Estimates, from a fitted model

Table. ML-estimated highest optical mode frequency [cm⁻¹].
Pd2Nd2O7: 633
AlNaRb2Cl6: 389
CoAlO3: 743
FeVSO7: 1305
MgZrO3: 702
MnMgY2O6: 672
K0.75Li0.25P2HO6: 1919
AgKN2 (P4/mmm): 1522
Nd1.4La0.6O3: 527
BiAg3S3: 306
Zn2Na3F7: 516
LaAsS4: 442
Fe3.3Si0.2Ge0.8: 323
K2RbGe17 (Fd-3m): 283
Cr1.8Ga0.2O3: 691
Sn2Ni2TlCs3F14: 557
Mg6Zn5PN9: 858
IrInO3: 652
LaO: 304
Rh3Mo4LaO12: 743
Ga2Cu3Pr2: 210
Co2GeS4: 418
SnMgNb2Ca3S11: 443
LiAsNi: 342